Q: What does ML-r2SCAN+rVV10 with HSE06 band edges give for a trigonal CaMg2N2 (0001)/monoclinic Nb2O5 (111) junction?
A: The valence offset (film less substrate) is 2.8 eV.

Q: What does ML-r2SCAN+rVV10 with HSE06 band edges give for P-3m1 MgBe2N2(0001) on P212121 Ag2SiO3(011)?
A: The valence offset (film less substrate) is 0.9 eV.